Estimates, from a fitted model

For each compound: ML-estimated band gap energy [electron-volts]; ML-estimated bulk modulus [GPa]
Cs2 Cu3 Dy1 S4: 2.2 42.4
BeCu$_2$SnS$_4$: 1.7 80
LiCu$_{2.55}$Tl$_{0.45}$TiS$_4$: 1.8 49.9
CuInS0.46Se1.54: 1.1 59
Na2Ca2S3O12: 7.5 47.1
K$_{0.25}$Cs$_{0.75}$FeSe$_2$: 0.9 19.7
Li₀.₉₅Na₀.₀₅CdPS₄: 3.3 32.3
RuAs1.9Sb0.1: 0.75 150